Estimates, from a fitted model

Columns: ML-estimated linear thermal expansion coefficient [10⁻⁶/K]; ML-estimated indentation hardness [GPa]
Bi2Se2.59S0.41 (R-3m) = 15.3 1.18
ZrFe0.79O0.21 = 9.5 8.4
SrFBi0.95Au0.05S2 (P4/nmm) = 17.7 1.46
Al6As = 15.1 3.43
RuSe0.15S1.81 = 7.6 16.9
Fe2.54Mn0.04In0.25S4 = 12.8 3.89
Ga0.29Fe1.71O3 = 9.4 8.7
HgAsSe3 = 15.6 0.92
Cs4Be2Si = 32.6 1.05
KCl0.5I0.5 = 39.7 0.086
Nd2B3 = 8.1 9.3
Mg3.49In0.01SbAs = 17.2 1.77
SrNd2ZnO5 = 13.0 7.5
Pr0.2Gd0.8 = 11.9 0.71
TbNd4In4 = 13.7 2.08
YBaNiO4 (I4/mmm) = 12.4 7.8
Sb3N5 = 11.9 5.1
Nb0.03Ta0.97 = 6.7 1.16
Ga0.88Si0.12 = 20.8 2.54
Ag4Au3F13 = 18.8 1.48
Dy4Zr4SiO16 = 7.3 12.4
MnCuSO6 = 10.1 5.0
TiHf0.6N0.4 = 7.4 7.5
Yb2Zr = 16.1 0.76
HoTbScNi3 = 13.1 3.51
LaMg0.09Cr0.91O3 = 8.8 12.1
Ti3Si0.42Ge0.58C2 = 9.3 3.38
AuBrO (R-3) = 17.6 1.91
Ga1.97Sn0.03O3 = 6.1 13.4
GaIn6Te10 = 11.4 1.77
Hf0.94Nb0.06C0.94 = 7.2 27.8
GaFe2Al = 14.8 5.4